Estimates for ideal, clean interfaces

Task: estimate the surrogate r2SCAN+rVV10 result for LiI (100) on a hexagonal MoTe2 (0001) substrate.
Answer: work of separation (WoS) 0.25 J/m^2

Q: What does surrogate r2SCAN+rVV10 give for NbGa3 (112) on an YRh2 (100) substrate?
A: The work of separation (WoS) is 3.54 J/m^2.